ML estimates for real and hypothetical materials (not first-principles results):

When ScOI in C2/m (at 300 K) is calculated with ML-r²SCAN+rVV10, the lattice thermal diffusivity is 2.67 mm²/s. When Ra4O3F2 in C2/m (at 300 K) is calculated with ML-r²SCAN, the lattice thermal diffusivity is 0.93 mm²/s. When scandium aluminum antimonide (ScAlSb2) in I-42d (at 300 K) is calculated with ML-r²SCAN+rVV10, the lattice thermal diffusivity is 3.50 mm²/s. We ran ML-r²SCAN on Ca16RuSi7O32 in Cm (at 300 K) and found that its lattice thermal diffusivity is 0.67 mm²/s. We ran ML-r²SCAN on Sr8Hg4As3P4N in P-6m2 (at 300 K) and found that its lattice thermal diffusivity is 0.79 mm²/s. When Ni4Ta2O9 in I-42m (at 300 K) is calculated with ML-r²SCAN, the lattice thermal diffusivity is 2.19 mm²/s. We ran ML-r²SCAN on silver technetium oxide (AgTcO4) in I41/a (at 300 K) and found that its lattice thermal diffusivity is 0.392 mm²/s. When Sr3TaCo4P6O28 in Cc (at 300 K) is calculated with ML-r²SCAN+U, the lattice thermal diffusivity is 0.64 mm²/s. When SrMn(SeO4)2 in R-3 (at 300 K) is calculated with ML-r²SCAN+U, the lattice thermal diffusivity is 0.48 mm²/s. When Sr2CaMgAl2F14 in C2/c (at 300 K) is calculated with ML-r²SCAN, the lattice thermal diffusivity is 0.53 mm²/s. We ran ML-r²SCAN+U on Lu2Sc4Mn3Sn3O18 in P3 (at 300 K) and found that its lattice thermal diffusivity is 2.01 mm²/s. We ran ML-r²SCAN+rVV10 on potassium copper vanadium sulfide (K2CuVS4) in Fddd (at 300 K) and found that its lattice thermal diffusivity is 0.74 mm²/s.